ML estimates (not calculations):

[ML-HSE06] Au7Rh7V13O28 (space group Imm2, no. 44): predicted E_g = 0.00 eV